Properties predicted by machine learning for known or invented materials (not first-principles results)

ML-r2SCAN run on CsNaPa2Se6 (No. 225) finished: rigidity modulus = 24 GPa
ML-r2SCAN run on BaMgAu4Zn2 (No. 166) finished: rigidity modulus = 21 GPa
ML-r2SCAN run on Re4Os4MoAs (No. 156) finished: rigidity modulus = 174 GPa
ML-r2SCAN run on NiRu6Sn17 (No. 189) finished: rigidity modulus = 54 GPa
ML-PBEsol run on Sr2Rh3Si (No. 186) finished: rigidity modulus = 44 GPa
ML-r2SCAN run on SrSc2YTe4 (No. 10) finished: rigidity modulus = 30 GPa
ML-r²SCAN+rVV10 run on Ag2HgSnTeS3 (Cm) finished: rigidity modulus = 12 GPa
ML-r²SCAN+rVV10 run on Mg4Ga2Fe3Ni3 (No. 59) finished: rigidity modulus = 50 GPa
ML-r2SCAN run on La2NAu4Ge3 (No. 115) finished: rigidity modulus = 32 GPa
ML-r2SCAN run on Hf7Ir3 (P63mc) finished: rigidity modulus = 41 GPa
ML-r²SCAN+rVV10 run on H36C20S5N4O5 (P-1) finished: rigidity modulus = 6 GPa
ML-r2SCAN run on Ag13Zn5 (No. 6) finished: rigidity modulus = 28 GPa